Estimated by a model fitted to DFT

GaAs, O interstitial next to Hf substituting for Ga by estimated HSE06 → pair binding energy (positive means attraction) for neutral pair from neutral constituents 0.36 eV
Si, Na interstitial next to substitutional Mg by ML-HSE06 (remark: shallow levels aren't counted) → (-/0) defect level above the top of the valence band 0.26 eV
rhombohedral LaAlO3, Mn substituting for La next to Ca substituting for La by estimated HSE06 → pair binding energy (positive means attraction) for Ca_{La}′ + Mn_{La}^{•} → (Ca_{La}–Mn_{La})^{×} 0.25 eV
tetragonal ZrO2 (P42/nmc), migration of the Zn interstitial, doubly positive by surrogate r2SCAN → migration barrier 1.67 eV
zircon-type HfSiO4 (I41/amd), migration of the Mn interstitial, triply positive by ML-predicted r2SCAN → migration barrier 0.64 eV
ZnSe, Nb substituting for Zn next to Ga substituting for Zn by ML-HSE06 → pair binding energy (positive means attraction) for Ga_{Zn}^{•} + Nb_{Zn}′ → (Ga_{Zn}–Nb_{Zn})^{×} 0.46 eV
ZnTe, Li interstitial next to Ta substituting for Zn by surrogate HSE06 → pair binding energy (positive means attraction) for neutral pair from neutral constituents 0.93 eV
4H-SiC (P63mc), Na–vacancy pair moving on the Si sublattice, singly positive by ML-estimated r2SCAN → migration barrier 4.85 eV
monoclinic Ga2O3, N interstitial next to Zn substituting for Ga by ML-estimated HSE06 (remark: shallow levels aren't counted) → (+/2+) defect level below the bottom of the conduction band 3.68 eV
GaSb, Zr–vacancy pair moving on the Ga sublattice, singly positive by ML-estimated r2SCAN → migration barrier 1.86 eV
hexagonal La2O3 (P-3m1), vanadium interstitial next to Hf substituting for La by surrogate HSE06 → pair binding energy (positive means attraction) for Hf_{La}^{•} + vanadium_{i}^{•} → (Hf_{La}–vanadium_{i})^{••} 0.48 eV
wurtzite BeO (P63mc), migration of the Ru interstitial, triply positive by ML-predicted r2SCAN → migration barrier 2.22 eV
zinc-blende SiGe, Na interstitial next to Au substituting for Ge, an ordered alloy by ML-estimated HSE06 → pair binding energy (positive means attraction) for Au_{Ge}′ + Na_{i}^{•} → (Au_{Ge}–Na_{i})^{×} 0.68 eV
AlN, C interstitial next to O substituting for N by estimated HSE06 → pair binding energy (positive means attraction) for O_{N}^{•} + C_{i}^{•} → (O_{N}–C_{i})^{••} -0.44 eV
HfZrO4 (Pc), C on O's site next to Fe on Hf's site, an ordered alloy by ML-estimated HSE06 (remark: shallow levels aren't counted) → (-/0) defect level above the top of the valence band 3.64 eV
anatase TiO2 (I41/amd), O on Ti's site next to interstitial Ni by ML-estimated HSE06 (remark: shallow levels aren't counted) → (0/+) defect level above the top of the valence band 2.79 eV
GaN, interstitial N next to P substituting for Ga by ML-estimated HSE06 → pair binding energy (positive means attraction) for P_{Ga}^{••} + N_{i}^{×} → (P_{Ga}–N_{i})^{••} 0.81 eV
zinc-blende BAs (F-43m), migration of the Cu interstitial, singly negative by ML-estimated HSE06 → migration barrier 1.2 eV
zinc-blende ZnS (F-43m), Sr–vacancy pair moving on the Zn sublattice, doubly negative by surrogate r2SCAN → migration barrier 1.7 eV
Ge, substitutional Zn next to substitutional B by ML-predicted HSE06 → pair binding energy (positive means attraction) for Fermi energy at the valence band edge -0.6 eV
α-quartz SiO2 (P3221), migration of the I interstitial, singly negative by surrogate r2SCAN → migration barrier 0.36 eV
ZnO, missing Zn atom next to Sr substituting for Zn by ML-predicted HSE06 (remark: shallow levels aren't counted) → (-/0) defect level above the top of the valence band 0.96 eV
monoclinic HfO2, H interstitial next to As substituting for O by ML-HSE06 → pair binding energy (positive means attraction) for As_{O}^{•} + H_{i}^{•} → (As_{O}–H_{i})^{••} 0.54 eV
MgO, B substituting for Mg next to As substituting for Mg by ML-estimated HSE06 → pair binding energy (positive means attraction) for As_{Mg}′ + B_{Mg}^{×} → (As_{Mg}–B_{Mg})′ 2.32 eV
corundum Al2O3 (R-3c), migration of the Sc interstitial, singly positive by estimated HSE06 → migration barrier 2.55 eV
beta-Si3N4 (P63/m), Al on Si's site next to Zn on Si's site by estimated HSE06 → pair binding energy (positive means attraction) for Al_{Si}′ + Zn_{Si}^{×} → (Al_{Si}–Zn_{Si})′ 0.36 eV
InGaZnO4 (P2/m), Ge substituting for Zn next to F substituting for O, an ordered alloy by estimated HSE06 → pair binding energy (positive means attraction) for F_{O}^{•} + Ge_{Zn}^{••} → (F_{O}–Ge_{Zn})^{•••} -0.99 eV
rhombohedral YOF (R-3m), migration of the Ru interstitial, singly positive by estimated r2SCAN → migration barrier 2.13 eV
2H-WSe2, Re substituting for W next to C substituting for Se by ML-HSE06 → pair binding energy (positive means attraction) for C_{Se}′ + Re_{W}^{•} → (C_{Se}–Re_{W})^{×} 0.56 eV
CdTe, H interstitial next to a Be interstitial by ML-HSE06 (remark: shallow levels aren't counted) → (+/3+) defect level below the bottom of the conduction band 1.2 eV
bixbyite In2O3, Sc substituting for In next to C substituting for O by estimated HSE06 → pair binding energy (positive means attraction) for C_{O}^{••••} + Sc_{In}^{×} → (C_{O}–Sc_{In})^{••••} 0.16 eV
diamond (C), vanadium interstitial next to a F interstitial by ML-HSE06 → pair binding energy (positive means attraction) for F_{i}′ + vanadium_{i}^{•} → (F_{i}–vanadium_{i})^{×} 2.06 eV